Estimates only: a machine-learned model predicted what each named method would give, and no value below is a calculation or measurement. Some random noise has been added.

For the bulk-to-interface segregation energy for the Cu interstitial located at the silicon(001)/a-ErLaO$_{3}$ boundary (remark: an idealized interface; a learned potential made the glass), the surrogate r²SCAN value is -0.9 eV.
The work of separation (relaxed separated slabs minus the joined interface, per unit area, with the impurity on its preferred side) obtained with surrogate r2SCAN+rVV10 for the interface between potassium(110) and tantalum nitride (110) (rock salt structure) containing a sheet density of 4.1e14 F atoms per cm² (remark: this method has passed no lab check, and failed one on pairs that react) is about 1.3 J/m^2.
The entry for iridium(111)/zinc oxide (10$\bar{1}$0) (wurtzite type) with Cl impurities at 8.0e14 cm⁻² between film and substrate (remark: this method failed a lab check: a work of adhesion's change between two substrates) records the surrogate r2SCAN+rVV10 work of separation after relaxation as about 0.5 J/m^2.
Our surrogate r²SCAN estimate of the bulk-to-interface segregation energy for the chromium/SiGe(110) heterointerface hosting substitutional As (remark: an idealized interface) is -1.1 eV.
If you need the binding energy E_b (positive if bound) for neutral defects for P on O's site next to Sb on O's site in theta-Al2O3 (C2/m), surrogate HSE06 gives 0.88 eV.
Within surrogate r²SCAN, the work of separation after relaxation for the chromium(110)/yttrium orthosilicate (001) (X2 oxyorthosilicate type) interface with 7.6 atoms/nm² of Cl (remark: not checked against measurements) comes to about 0.4 J/m^2.
Evaluating the interstitial binding energy (relative to the existing neutral cluster and a distant neutral interstitial, positive if bound) for a vacancy decorated with one Sb on adjacent substitutional sites in germanium (Ge) after capturing Li at an interstitial site with surrogate HSE06 gives 1.3 eV.
For the CaPb$_{3}$ (relaxed from COD 5910096)/silicon(001) interface with Cr at an interstitial site (remark: an idealized interface), surrogate r²SCAN gives the dopant segregation energy (best interface site relative to the semiconductor interior, negative if the interface is preferred) as about -1.2 eV.
Surrogate HSE06 | Br on Si's site next to Na on Ge's site in zinc-blende SiGe (F-43m, an ordered alloy) | pairing energy for neutral pair from neutral constituents (energy released on pairing) | 3.8 eV
For the pair binding energy (neutral pair from neutral constituents, energy released on pairing) for Pd on Si's site next to interstitial Pd in diamond cubic Si (Fd-3m), the surrogate HSE06 value is 1.49 eV.
As for the interface between palladium(001) and molybdenum dioxide ($\bar{1}$01) (tugarinovite type) containing 5.5e14 Al atoms per square centimetre (remark: not checked against measurements), the work of separation (relaxed separated slabs minus the joined interface, per unit area, with the impurity on its preferred side) with surrogate r²SCAN comes out at 1.5 J/m^2.
